Estimates, from a fitted model

For each compound: ML-estimated θ_D [kelvin]; ML-estimated volume per atom [Å³]; ML-estimated polycrystalline bulk modulus [GPa]
Sr2MgZn2As2O2 | 310, 17.9, 68
Ca2Sc3(AsO)2 | 390, 17.7, 91
PrCrP3 (No. 57) | 400, 17.6, 114
FeGeO | 370, 12.9, 101
Ge4MgNi3 | 360, 14.6, 118
TiSiTc | 500, 14.3, 206
P4/nmm BaNiPF | 290, 18.8, 69
LaGe3 | 290, 22, 67
CaGdTe3Cu | 190, 28, 40.8
LuIn2 | 200, 24, 68
SnMoAs2 | 300, 19.8, 94
TiIr2 | 340, 14.8, 272
Ba6HfGe5N3 | 220, 26, 47.3
TaAlPt | 310, 16.9, 197
Ba0.89Ga0.48P11.52Ir4 | 400, 16.5, 159
TmAgAs2 | 250, 19.8, 86
Sr3Bi1.99Te0.01 | 160, 38, 33.9
ZrPb2 | 190, 24, 80
Mn3Si3Ru2O12 | 510, 10.6, 151
Pt0.94O0.06 | 220, 14.8, 275
Al6Ag5Pb2 | 230, 19.3, 77
HoGe2Rh2 | 310, 17.1, 140
LaFeAsO0.88F0.12 | 310, 17.8, 88
Al0.4Ga0.6S (No. 186) | 280, 21, 33.6